ML-r2SCAN with HSE06's shift predicts that non-crystalline Lu0.64Hf0.27Si0.09O1.68 (remark: a learned potential made the glass; this method failed a lab check) has a predicted Tauc gap energy ET of 5.45 eV.
ML-r2SCAN with HSE06's shift predicts that non-crystalline Ge0.5Sn0.24Mg0.19Al0.07O1.775 (remark: a learned potential made the glass; this method failed a lab check) has a predicted Tauc gap energy ET of 3.51 eV.